V2AlC(0001) [P63/mmc]/Gd2BiO2(103) [I4/mmm]
functional: ML-r2SCAN+rVV10
remark: this method failed a lab check
ideal work of separation: 2.6 J m⁻²